TiRuTe (space group F-43m) by ML-r2SCAN meta-GGA => εs 29.1
Y2Si4N7 (space group P1), interstitial H by ML-DD-RSH-CAM (remark: further charges may be stable) => (1-/0) defect level above the top of the valence band 2.41 eV
Al2In4Ga6Sb9As3 (space group P21/c, no. 14), vacant Ga site by ML-r²SCAN+rVV10 with HSE06 band edges (remark: further charges may be stable) => (1-/0) defect level above the top of the valence band 0.04 eV
MgZr2Ta3C6 (space group P-3m1, no. 164), (10-14) surface by ML-r2SCAN meta-GGA => r²SCAN adsorption energy of S -1.52 eV
Ca2Co7P4 (space group Pmn21, no. 31) by ML-r2SCAN meta-GGA => estimated bandgap 0.00 eV
Tm2Co2Sn (space group C2/c, no. 15), (11-1) surface by ML-BEEF-vdW, on RPBE's structures => E_ads of CO (BEEF-vdW) -2.25 eV
CsTl2GaF6 (space group P-1, no. 2) by ML-r2SCAN meta-GGA => formation energy from the elements -2.59 eV/atom
PtAl2 contact on 4H-SiC (0001) by ML-r2SCAN meta-GGA => interfacial energy γ 1.92 J m⁻²
Ca4Ti3S10 (space group Pbca, no. 61), at 300 K by ML-r2SCAN meta-GGA => isotopically pure lattice thermal conductivity 1.15 W/mK
CaIn11Pd4Rh2 (space group Cmcm) by ML-r2SCAN meta-GGA => plasma frequency 4.14 eV
Y2(CO3)3 (space group I213, no. 199), Ca on the Y site by ML-HSE06 hybrid DFT (remark: further charges may be stable) => (1-/0) defect level above the top of the valence band 1.09 eV
BiMnNbO5 (space group P-1) by ML-r²SCAN+U => electron band mass 2.20 m_0
interface of β-Al1.25In0.25Ga0.5O3 with β-Al1.25Ga0.75O3, (010) orientation, at the in-plane lattice constant of β-Al0.75In0.5Ga0.75O3 by an ML model of a dielectric-dependent hybrid + SOC (remark: this method failed a lab check) => valence band offset (first layer relative to the second layer) -0.08 eV
Y2Co2SiGe (space group I-4m2, no. 119) by ML-r2SCAN meta-GGA => αV/3 at 300 K 10.3 ppm/K
interface of ZnTe with In0.375Al0.625As0.8125Sb0.1875, (001) orientation, at the in-plane lattice constant of GaSb by ML-HSE06 + SOC (remark: this method failed a lab check) => conduction band offset (second layer relative to the first layer) -0.76 eV
Bi6SO12 (space group R-3), O vacancy, in the growth that favours it most by ML-r²SCAN+rVV10 with HSE06 band edges (remark: further charges may be stable) => defect formation energy at mid-gap 0.73 eV
Ti3Cr3O (space group Cmc21, no. 36) by ML-r2SCAN meta-GGA => formation energy from the elements -0.71 eV/atom
C18H42Te2OsP2 (space group P-1, no. 2) by ML-r²SCAN+rVV10 => estimated bandgap 2.18 eV
BaZn2(TeO3)2Cl2 (space group R-3m, no. 166) by ML-r2SCAN meta-GGA => formation energy from the elements -1.69 eV/atom
film of Ta2Se (001) on Gd2Sn2O7 (110) by ML-r²SCAN+rVV10 with HSE06 band edges (remark: this method failed a lab check; 4f levels left out) => electron injection barrier 1.52 eV
B37.4Mg7.1O39.9N15.5 glass by ML-r²SCAN+rVV10 (remark: a learned potential made the glass) => per-atom formation energy -2.09 eV/atom
TlSi9 (space group R-3m, no. 166), (0001) surface by ML-r2SCAN meta-GGA => vacuum work function 3.69 eV
Li5Mn8As2O20 (space group P-1) by ML-r²SCAN+U => mh* 5.5 m_0
MnW on amorphous ZrO2 by ML-r2SCAN meta-GGA (remark: a learned potential made the glass) => rigid work of separation 3.20 J m⁻²